The numbers that follow are not calculations or measurements: all are machine-learned estimates of what the specified method would give. Some random noise has been added.

For a vacancy whose nearest neighbours include one N in Ge after capturing the Al interstitial, the ML-HSE06 capture energy (drop in energy on adding one neutral interstitial to the neutral cluster) is 5.30 eV.
For the relaxed work of separation (cost per unit area of detaching the film, with the impurity on the more favourable face) of a layer of Mo (110) on a substrate of TaN (001) (rock salt type) with 13.5 atoms/nm² of B sandwiched between them (remark: this method has passed no lab check, and failed one on pairs that react), ML-r2SCAN+rVV10 yields about 2.99 J m⁻².
The ML-HSE06 result for the binding energy (drop in energy from two distant neutral defects to one neutral pair) of the Ni_Mo substitutional defect and an adsorbed vanadium atom side by side in 1L MoS2 is 4.4 eV.
[ML-r²SCAN] The relaxed work of separation (impurity left on the energetically preferred surface) for Pb (001) deposited over O at 11.9 atoms per nm² on N-terminated antiperovskite-type Ti3AlN (001) (remark: not checked against measurements) is 0.1 J m⁻².
The ML-HSE06 result for the binding energy (energy released on pairing) for neutral defects of Si on the Ca site adjacent to an interstitial C atom in fluorite calcium fluoride is 4.2 eV.
For the relaxed work of adhesion of the Ru (0001)/HfO2 (111) (baddeleyite type) junction incorporating 3.1e14 S atoms per square centimetre (remark: not checked against measurements), ML-r²SCAN yields 0.14 J m⁻².
At the ML-HSE06 level, the binding energy E<sub>b</sub> (neutral defects, energy cost of separating the pair) for the Sn-W pair (Sn<sub>Hf</sub>–W<sub>Hf</sub>) in hafnon (HfSiO<sub>4</sub>) is 0.8 eV.
